# Surrogate-model predictions for known or invented materials (not calculations)

[ML-r2SCAN+rVV10] Nb2O5(100)–Ag(001) interface (remark: this method failed a lab check): work of separation W_sep = 0.73 J/m2
[ML-r2SCAN meta-GGA] orthorhombic As1 Ba6 Hf5 O17 Ta1 (space group Pmmm): modulus of rigidity = 104 GPa
[ML-r2SCAN+rVV10] amorphous Ge17Al50S33 (remark: a learned potential made the glass): mass density (ρ) = 3.08 g/cm³
[ML-r2SCAN with hybrid band edges] amorphous Mg0.8Ge0.2O1.2 deposited on Si (remark: a learned potential made the glass; this method failed a lab check): conduction band offset (CBO, Mg0.8Ge0.2O1.2 relative to Si) = 1.10 eV
[ML-r2SCAN+rVV10 with HSE06 band edges] Mo2C(101) [Pbcn] contact to GaBO3(10-11) [R-3c] (remark: this method failed a lab check): n-type SBH = 1.93 eV
[ML-r2SCAN meta-GGA] orthorhombic Mg1 Si1 Sr1 (space group Pnma), absolute temperature 300 K: isotope-pure lattice thermal conductivity (LTC) = 3.7 W/(m·K)
[ML-r2SCAN+rVV10] amorphous Ag0.3Ge0.3P0.4 (remark: a learned potential made the glass): modulus of elasticity in tension = 62 GPa
[ML-HSE06 on a learned potential's paths] Mg3Sc2O6 (space group I4/mmm), Mg migration by the interstitial mechanism, charge: 2, path: the easiest: migration barrier = 0.99 eV
[ML-r2SCAN+rVV10] La3Ni (space group Immm), (011) surface: WF = 2.82 eV
[ML-r2SCAN meta-GGA] amorphous Ge0.94Mg0.06O1.16N0.52 (remark: a learned potential made the glass): predicted band gap Eg including band-tail states = 2.58 eV
[ML-r2SCAN meta-GGA] monoclinic Ce2 N6 Sr3 Th1 (space group C2/m): lattice contribution to the thermal conductivity at room temperature (directional average, single isotope per element, r2SCAN + BTE) = 4.5 W/(m·K)
[ML-r2SCAN with HSE06's shift] amorphous Se55Sb23Lu22 (remark: a learned potential made the glass; this method failed a lab check): predicted Tauc gap energy ET = 1.60 eV
[ML-r2SCAN with HSE06 band edges] VIr3 on GaAs(001) (remark: this method failed a lab check): n-type SBH = 0.63 eV
[ML-r2SCAN+rVV10] trigonal As1 In1 Na1 (space group P-3m1), (0001) surface plane: valence band maximum below the vacuum level = 2.46 eV
[ML-r2SCAN meta-GGA] monoclinic Gd1 O9 Ta3 (space group P2_1/m), (10-2) surface plane: valence band maximum below the vacuum level = 7.10 eV
[ML-r2SCAN with hybrid band edges] amorphous Si0.6Ca0.4O0.97N0.42 deposited on 1L MoSe2 (remark: a learned potential made the glass; this method failed a lab check): conduction band offset (CBO, Si0.6Ca0.4O0.97N0.42 relative to MoSe2) = 2.55 eV
[ML-r2SCAN meta-GGA] amorphous Sr0.64Si0.28Y0.08O1.13N0.13 (remark: a learned potential made the glass): formation energy per atom = -2.95 eV/atom
[ML-HSE06 hybrid DFT] trigonal Ag1 Au1 F6 (space group P312): high-frequency relative permittivity = 7.52
[ML-RPBE] Zr5AsP4 (space group Immm), (100) surface: RPBE ΔE_ads(*S) = -0.86 eV
[ML-r2SCAN+rVV10] amorphous Hf66Nb34 oxide (remark: a learned potential made the glass): mass density (ρ) = 7.60 g/cm³
[ML-r2SCANh] tetragonal Be1 Ge1 Mn2 S4 (space group I-42m): static dielectric constant ε0 = 12.9
[ML-r2SCAN+rVV10] trigonal As2 Bi5 Ga10 P3 (space group P31m): predicted bandgap energy = 0.00 eV
[ML-r2SCAN+rVV10] amorphous Si0.84Al0.16O0.38N1.03 (remark: a learned potential made the glass): modulus of elasticity in tension = 212 GPa
[ML-r2SCAN meta-GGA] amorphous Ba51Al36Si13 oxide (remark: a learned potential made the glass): static relative permittivity εr = 12.1